* orthorhombic GaPd3Mg6 (Pmm2, #25): ML-r2SCAN meta-GGA plasma frequency 5.13 eV